Estimates, from a fitted model

# ML-estimated cell parameter a [Å]; ML-estimated H_V [gigapascals]
K6AsSb (P63/mmc) 6.08 0.69
CrPtO₂ (R3̄m) 2.88 10.5
Y0.3Lu0.7H1.96N0.02 (Fm-3m) 6.04 4.53
Ti₂Na₃I₉ (P6₃/m) 8.2 0.75
AuAlZr (P6̄m2) 4.44 6.1
HoZrSn (I4/mmm) 4.26 3.14
MoCrAgS4 (P-3m1) 7.5 3.22
DySi₂Os₂ (I4/mmm) 4.11 8.4